Estimated by a model fitted to DFT

Task: estimate the ML-predicted hybrid DFT (HSE06) result for Mg on In's site next to Y on Zn's site in InGaZnO4 (P2/m) (an ordered alloy).
Answer: complex binding energy (neutral defects, positive = bound) 2.92 eV

Q: What does ML-predicted hybrid DFT (HSE06) give for the (Al_Mo + Al_Mo) complex in 2H-MoS2 (remark: shallow levels aren't counted)?
A: The ε(-3/-4) − E_v is 1.19 eV.

Q: What does estimated hybrid DFT (HSE06) give for the (As_O + Nb_Hf) complex in o-HfO2 (No. 29)?
A: The complex binding energy (As_O^{•••••} + Nb_Hf^{•} -> (As_O-Nb_Hf)^{••••••}, positive = bound) is -0.26 eV.

Q: What does ML-estimated hybrid DFT (HSE06) give for the (V_O + Ge_i) complex in rutile GeO2 (remark: shallow levels aren't counted)?
A: The ε(+6/+4) − E_v is 0.51 eV.

Task: estimate the ML-hybrid DFT (HSE06) result for the (Ba_Ga + Si_In) complex in CuAu-I ordered InGaAs2 (No. 115) (alloy with ordered site occupancy).
Answer: complex binding energy (neutral defects, positive = bound) 1.04 eV

Task: estimate the surrogate hybrid DFT (HSE06) result for the (F_Si + Pt_Si) complex in diamond cubic Si (No. 227).
Answer: complex binding energy (neutral defects, positive = bound) 2.08 eV

Q: What does ML-predicted hybrid DFT (HSE06) give for interstitial Be next to interstitial C in α-quartz SiO2 (P3221) (remark: shallow levels aren't counted)?
A: The E_c − ε(+3/+2) is 6.82 eV.

Q: What does estimated hybrid DFT (HSE06) give for the (Be_In + Mg_In) complex in bixbyite In2O3?
A: The complex binding energy (neutral defects, positive = bound) is 0.93 eV.

Q: What does surrogate hybrid DFT (HSE06) give for the (Cr_i + K_i) complex in sapphire (Al2O3)?
A: The complex binding energy (neutral defects, positive = bound) is 1.65 eV.

Task: estimate the ML-predicted hybrid DFT (HSE06) result for the (S_Se + Si_W) complex in 2H-WSe2 (remark: shallow levels aren't counted).
Answer: ε(0/-1) − E_v 0.42 eV

Q: What does estimated hybrid DFT (HSE06) give for the (As_N + Mg_B) complex in h-BN (remark: shallow levels aren't counted)?
A: The E_c − ε(+4/+3) is 5.47 eV.

Task: estimate the ML-predicted hybrid DFT (HSE06) result for the (Ga_N + Si_N) complex in beta-Si3N4 (remark: shallow levels aren't counted).
Answer: ε(-1/-2) − E_v 4.99 eV

Task: estimate the surrogate hybrid DFT (HSE06) result for the (Ag_Ti + Nb_Ti) complex in anatase TiO2 (No. 141).
Answer: complex binding energy (Ag_Ti′′′ + Nb_Ti^{•} -> (Ag_Ti-Nb_Ti)′′, positive = bound) 0.35 eV

Q: What does ML-estimated hybrid DFT (HSE06) give for the (Cl_N + Be_i) complex in α-GaN?
A: The complex binding energy (E_F = E_v + E_g/2, positive = bound) is -1.74 eV.

Task: estimate the ML-DFT (r2SCAN) result for As interstitial migration in 4H-SiC (charge state -1).
Answer: migration barrier 1.61 eV

Q: What does estimated hybrid DFT (HSE06) give for interstitial Co next to interstitial Cr in wurtzite BeO (P63mc) (remark: shallow levels aren't counted)?
A: The ε(+3/+2) − E_v is 3.17 eV.